ML-r2SCAN meta-GGA predicts that a-Ti$_{15}$Se$_{60}$Te$_{25}$ (remark: a learned potential made the glass) has a total dielectric constant (electronic + ionic) of 20.3.
ML-r2SCAN meta-GGA gives amorphous Ge12Sb7As3Se78 (remark: a learned potential made the glass) a total dielectric constant (electronic + ionic) of 10.3.
ML-r2SCAN meta-GGA gives amorphous 40SnO$_{2}$–32HfO$_{2}$–28WO$_{3}$ (mol%) (remark: a learned potential made the glass) a total dielectric constant (electronic + ionic) of 14.1.
ML-r2SCAN meta-GGA predicts that amorphous 71TiO$_{2}$–22MgO–7SiO$_{2}$ (mol%) (remark: a learned potential made the glass) has a total dielectric constant (electronic + ionic) of 22.7.
ML-r2SCAN meta-GGA predicts that amorphous 81.6SiO$_{2}$–11.7P$_{2}$O$_{5}$–6.7GeO$_{2}$ (mol%) (remark: a learned potential made the glass) has a total dielectric constant (electronic + ionic) of 4.10.
ML-r2SCAN meta-GGA gives a-Si$_{0.5}$Ca$_{0.27}$B$_{0.14}$Y$_{0.09}$O$_{0.983}$N$_{0.421}$ (remark: a learned potential made the glass) a total dielectric constant (electronic + ionic) of 9.3.
ML-r2SCAN meta-GGA gives amorphous C49Si26Al25 oxide (remark: a learned potential made the glass) a total dielectric constant (electronic + ionic) of 4.38.
ML-r2SCAN meta-GGA predicts that a-N$_{46}$Ba$_{45}$H$_{9}$ (2.571 g/cm3) (remark: a learned potential made the glass) has a total dielectric constant (electronic + ionic) of 17.3.
ML-r2SCAN meta-GGA predicts that amorphous Ir77B23 oxide (remark: a learned potential made the glass) has a total dielectric constant (electronic + ionic) of 12.1.
ML-r2SCAN meta-GGA gives amorphous 36.1Ta$_{2}$O$_{5}$–47.6ZrO$_{2}$–16.3TeO$_{2}$ (mol%) (remark: a learned potential made the glass) a total dielectric constant (electronic + ionic) of 19.8.
ML-r2SCAN meta-GGA predicts that amorphous Si74Hf16B10 oxide (remark: a learned potential made the glass) has a total dielectric constant (electronic + ionic) of 5.00.
ML-r2SCAN meta-GGA predicts that amorphous 65.2SiO$_{2}$–27.8GeO$_{2}$–7Ta$_{2}$O$_{5}$ (mol%) (remark: a learned potential made the glass) has a total dielectric constant (electronic + ionic) of 5.24.